Predictions of a model fitted to DFT for known or invented materials:

| Crystal | Theory | Remark | Ideal work of separation [J/m2] |
|---|---|---|---|
| Tl(0001) bonded to Ta2O5(100) | ML-r2SCAN+rVV10 | this method failed a lab check | 0.47 |
| Ag(001) bonded to Zr-terminated ZrB2(0001) | ML-r2SCAN+rVV10 | this method failed a lab check | 3.19 |
| Rh(001) bonded to Pt2Si(101) | ML-r2SCAN+rVV10 | this method failed a lab check | 3.59 |
| Al3Sc(111) on Re-ended ReB2(0001) (rhenium diboride structure) | ML-r2SCAN+rVV10 | this method failed a lab check | 4.09 |
| Ni(001) on WO2(111) (tugarinovite structure) | ML-r2SCAN+rVV10 | this method failed a lab check | 2.39 |
| TiAl(101) on Mo-ended MoC(0001) (tungsten carbide structure) | ML-r2SCAN+rVV10 | this method failed a lab check | 4.42 |
| Cu3Au(111) bonded to Y2Si2O7(111) | ML-r2SCAN+rVV10 | this method failed a lab check | 0.79 |
| Zn(0001) bonded to VSi2(0001) | ML-r2SCAN+rVV10 | this method failed a lab check | 1.98 |
| V(110) bonded to Pd2Si(0001) | ML-r2SCAN+rVV10 | this method failed a lab check | 3.93 |
| Ir(111) bonded to Ti5Si3(10−10) | ML-r2SCAN+rVV10 | this method failed a lab check | 5.35 |
| Bi(0001) on Si-ended La2SiO5(010) (X1 oxyorthosilicate structure) | ML-r2SCAN+rVV10 | this method failed a lab check | 0.35 |
| CuAu(101) bonded to ZnWO4(010) | ML-r2SCAN+rVV10 | this method failed a lab check | 0.71 |
| CuZn(110) on SiC(10−10) (4H structure) | ML-r2SCAN+rVV10 | this method failed a lab check | 2.66 |
| Al3Sc(111) bonded to BaO(001) | ML-r2SCAN+rVV10 | this method failed a lab check | 0.98 |
| CuZn(110) on BaSO4(100) (baryte structure) | ML-r2SCAN+rVV10 | this method failed a lab check | 0.42 |
| TiAl(101) on PtCoO2(11−20) (delafossite structure) | ML-r2SCAN+rVV10 | this method failed a lab check | 4.18 |
| Pd(111) bonded to TiN(110) | ML-r2SCAN+rVV10 | this method failed a lab check | 3.60 |
| TiN(001) bonded to corundum-type Al2O3(11−20) | ML-r2SCAN+rVV10 | this method failed a lab check | 1.14 |
| Al3Sc(111) on ScPO4(100) (zircon structure) | ML-r2SCAN+rVV10 | this method failed a lab check | 0.69 |
| Cu3Au(111) bonded to Sr-terminated SrSnO3(010) | ML-r2SCAN+rVV10 | this method failed a lab check | 0.84 |
| Cu(111) bonded to Pd2Si(10−11) | ML-r2SCAN+rVV10 | this method failed a lab check | 2.76 |
| In(101) bonded to NiSi(210) | ML-r2SCAN+rVV10 | this method failed a lab check | 1.82 |
| AgMg(110) bonded to AlF3(10−10) | ML-r2SCAN+rVV10 | this method failed a lab check | 0.55 |
| Co(0001) bonded to MoO2(100) | ML-r2SCAN+rVV10 | this method failed a lab check | 1.93 |
| Pt3Sn(111) bonded to TiAl-terminated Ti3AlC(001) | ML-r2SCAN+rVV10 | this method failed a lab check | 3.88 |
| Hf(0001) on ZrN(001) (rock salt structure) | ML-r2SCAN+rVV10 | this method failed a lab check | 3.04 |
| Mg(0001) on NaTaO3(010) (orthorhombic perovskite structure) | ML-r2SCAN+rVV10 | this method failed a lab check | 0.57 |
| V(110) bonded to Nb2C(01−12) | ML-r2SCAN+rVV10 | this method failed a lab check | 4.34 |
| Ca(001) bonded to zinc blende-type SiC(110) | ML-r2SCAN+rVV10 | this method failed a lab check | 2.18 |
| Sn(100) bonded to LiCl(001) | ML-r2SCAN+rVV10 | this method failed a lab check | 0.25 |
| Ga(010) bonded to Si-terminated W5Si3(110) | ML-r2SCAN+rVV10 | this method failed a lab check | 2.20 |
| Fe(110) bonded to C49-type TiSi2(001) | ML-r2SCAN+rVV10 | this method failed a lab check | 4.04 |